Compound  Symmetry  Case  Functional  Remark  Result
Sc-Ru-Ga compound Sc4RuGa3  Pmm2  -  ML-r²SCAN  -  Drude plasma energy ħΩ_p 3.05 eV
junction between InAs and Zn0.0625Cd0.5Mg0.4375S, coherently strained to (001)-oriented In0.8125Al0.1875As  -  -  ML-HSE06+SOC  this method failed a lab check  valence band offset ΔE_v (positive if lower in Zn0.0625Cd0.5Mg0.4375S) 1.59 eV
C9H12N4S  P-1  -  ML-r²SCAN+rVV10  -  estimated band-gap energy 2.96 eV
Zr3Be4PtSe3S9  P21/m  (012) surface  ML-r²SCAN  -  IP 5.93 eV